Surrogate-model predictions

ML-HSE06 predicts that a complex of substitutional F and a K interstitial defect (F(C)–K(i)) in carbon (C) [Fd-3m] has a binding energy (positive if they attract) (F_C(+1) + K_i(+1) → F_C–K_i(+2)) of 0.45 eV.
ML-estimated HSE06 predicts that N on Si's site next to interstitial Fe in 4H-SiC [P63mc] (remark: shallow levels aren't counted) has a transition level above valence band (0/-1) of 2.63 eV.
surrogate HSE06 predicts that a complex of an As-for-Ga substitution and a N interstitial (As(Ga)–N(i)) in wurtzite gallium nitride has a binding energy (positive if they attract) (As_Ga(0) + N_i(-1) → As_Ga–N_i(-1)) of 1.55 eV.
estimated HSE06 gives La on Zn's site next to a vacancy of O in wurtzite ZnO [P63mc] a binding energy (positive if they attract) (La_Zn(+1) + v_O(0) → La_Zn–v_O(+1)) of 0.29 eV.
ML-HSE06 predicts that Ca on Hf's site next to I on O's site in HfO2 [Pca21] has a binding energy (positive if they attract) (Fermi level at the conduction band's bottom) of 0.4 eV.
ML-HSE06 predicts that a complex of a Ga interstitial and an O interstitial (Ga(i)–O(i)) in beta-gallium oxide (remark: shallow levels aren't counted) has a transition level above valence band (+3/+1) of 1.72 eV.
ML-HSE06 predicts that a complex of a Ga-for-Al substitution and a Ta-for-Al substitution (Ga(Al)–Ta(Al)) in α-alumina has a binding energy (positive if they attract) (Ga_Al(0) + Ta_Al(-2) → Ga_Al–Ta_Al(-2)) of 0.97 eV.
ML-predicted r2SCAN predicts that Co migration by the interstitial mechanism in ZnS [F-43m] (zinc-blende, charge 0) has a migration barrier of 0.4 eV.
ML-predicted HSE06 gives a complex of an Al-for-Si substitution and a Cd-for-Si substitution (Al(Si)–Cd(Si)) in α-quartz silica a binding energy (positive if they attract) (Fermi level at the conduction band's bottom) of -2.02 eV.
ML-HSE06 predicts that a complex of the vacancy and a Cr interstitial defect (v(Si)–Cr(i)) in diamond cubic silicon has a binding energy (positive if they attract) (between neutral defects) of 2.87 eV.
ML-predicted HSE06 gives a complex of an In-for-B substitution and a H interstitial defect (In(B)–H(i)) in hexagonal boron nitride a binding energy (positive if they attract) (Fermi level at the conduction band's bottom) of 0.38 eV.
surrogate HSE06 predicts that a complex of a Li-for-Mo substitution and a W-for-Mo substitution (Li(Mo)–W(Mo)) in 2H-molybdenum disulfide [P63/mmc] has a binding energy (positive if they attract) (Fermi level at the conduction band's bottom) of -0.09 eV.
ML-estimated HSE06 predicts that a complex of substitutional Sn and a N interstitial defect (Sn(Ge)–N(i)) in α-germanium has a binding energy (positive if they attract) (Fermi level at the conduction band's bottom) of 0.08 eV.